# A fitted model's guesses for possibly hypothetical materials

Ta9ScZr9La in P1 / ML-DFT (r2SCAN) / ρ_0λ product 18.7 ×10⁻¹⁶ Ω m²
V10MnTa4YO24 in P1 / ML-r²SCAN+U / estimated volume deformation potential of the minimum direct band gap 0.92 eV
EuRa2B6O12 in R-3 / ML-DFT (r2SCAN) / logarithmic volume derivative of the magnetic moment -0.02
LaMgAsSe in R-3m / ML-r²SCAN+rVV10 shifted to the HSE06 gap / birefringence at 589 nm 0.134
V3Cr3Te8Se4 in P4bm / ML-r²SCAN+rVV10 / logarithmic volume derivative of the magnetic moment 0.44
Mo3Pt4NiLa2 in P-4m2 / ML-DFT (r2SCAN) / magnetisation μ_0M 0.031 T
Zn2HfGe in P4/mmm / ML-DFT (r2SCAN) / R at λ = 650 nm 51.1 %
AlW3Pt2 in C2/m / ML-DFT (r2SCAN) / best-axis ρλ 11.9 ×10⁻¹⁶ Ω m²
TaMoNi6 in P4/mmm / ML-DFT (r2SCAN) / L* 83.6
OsMgLa in Pnma / ML-DFT (r2SCAN) / R at λ = 650 nm 54.9 %
Sc4Ba3Si2 in C2/m / ML-DFT (r2SCAN) / minimum Drude plasma frequency over polarization directions 0.96 eV
Cr3NbS8 in R-3m / ML-DFT (r2SCAN) / elastic stiffness constant C13 27 GPa